Surrogate-model predictions

MgI2(0001) (P-3m1) on top of RuGa2(001) (Fddd) by ML-r2SCAN+rVV10 -> interface separation energy 0.37 J m-2
Ccce AuSn4(010) on Fm-3m CaO(100) by ML-r2SCAN+rVV10 (remark: this method failed a lab check: work of separation) -> interface separation energy 0.66 J m-2
BaHI(001) (P4/nmm) on top of Rb2HgO2(001) (I4/mmm) by ML-r2SCAN+rVV10 -> interface separation energy 0.15 J m-2
Ni3P(110) (I-4) on top of PtCoO2(01-12) (R-3m) by ML-r2SCAN+rVV10 -> interface separation energy 2.05 J m-2
CoB(001) (Pnma) on top of Ti5Al2C3(0001) (R-3m) by ML-r2SCAN+rVV10 -> interface separation energy 5.95 J m-2
CuInS2(101) (I-42d) on top of KF(100) (Fm-3m) by ML-r2SCAN+rVV10 -> interface separation energy 0.24 J m-2
LaMg(100) (Pm-3m) on top of AuSn4(010) (Ccce) by ML-r2SCAN+rVV10 -> interface separation energy 2.2 J m-2
Ti6O(10-10) (P-31c) on top of Mo(110) (Im-3m) by ML-r2SCAN+rVV10 -> interface separation energy 4.4 J m-2
P2O5(100) (Pnma) on top of SiO2(001) (P4_12_12) by ML-r2SCAN+rVV10 -> interface separation energy 0.81 J m-2
CoPt(100) (P4/mmm) on top of Fe(100) (Im-3m) by ML-r2SCAN+rVV10 -> interface separation energy 3.7 J m-2
Y(0001) on top of Mo-ended A15-type Mo3Si(001) by ML-r2SCAN+rVV10 (remark: this method has passed no lab check, and failed one on pairs that react) -> work of interfacial separation per unit area 3.14 J m-2
Ta5B6(010) (Cmmm) on top of ZrN(100) (Fm-3m) by ML-r2SCAN+rVV10 -> interface separation energy 4.4 J m-2
Co2FeGa(100) (Fm-3m) on top of BaHBr(001) (P4/nmm) by ML-r2SCAN+rVV10 (remark: this method failed a lab check: work of separation) -> interface separation energy 0.57 J m-2
Co(100) (Fm-3m) on top of Hf(10-11) (P6_3/mmc) by ML-r2SCAN+rVV10 -> interface separation energy 4.78 J m-2
VN(100) (Fm-3m) on top of LaCd(110) (Pm-3m) by ML-r2SCAN+rVV10 -> interface separation energy 1.76 J m-2
Mo(110) on top of β-YF3-type YF3(111) by ML-r2SCAN+rVV10 (remark: this method failed a lab check: a work of adhesion's change between two substrates) -> work of interfacial separation per unit area 0.79 J m-2
InBi(001) (P4/nmm) on top of AuSn4(001) (Ccce) by ML-r2SCAN+rVV10 -> interface separation energy 0.58 J m-2
Sm(0001) (P6_3/mmc) on top of BeO(11-20) (P6_3mc) by ML-r2SCAN+rVV10 (remark: this method failed a lab check: work of separation) -> interface separation energy 1.06 J m-2
Nb2AlC(0001) (P6_3/mmc) on top of Cu2GeTe3(101) (Imm2) by ML-r2SCAN+rVV10 -> interface separation energy 3.06 J m-2
AlTi4N3(0001) (P6_3/mmc) on top of BiGaO3(100) (Pcca) by ML-r2SCAN+rVV10 (remark: this method failed a lab check: work of separation) -> interface separation energy 4.24 J m-2
CuPd(110) on top of C49-type HfSi2(111) by ML-r2SCAN+rVV10 (remark: this method has passed no lab check, and failed one on pairs that react) -> work of interfacial separation per unit area 3.72 J m-2
NiAl(110) on top of cubic perovskite-type KMgF3(110) by ML-r2SCAN+rVV10 (remark: this method failed a lab check: a work of adhesion's change between two substrates) -> work of interfacial separation per unit area 0.55 J m-2
RuAl(110) (Pm-3m) on top of Y3Ge5(001) (Fdd2) by ML-r2SCAN+rVV10 -> interface separation energy 3.1 J m-2
Pm-3m ScPt3(111) on P63/mmc Al5C3N(0001) by ML-r2SCAN+rVV10 (remark: this method failed a lab check: work of separation) -> interface separation energy 1.98 J m-2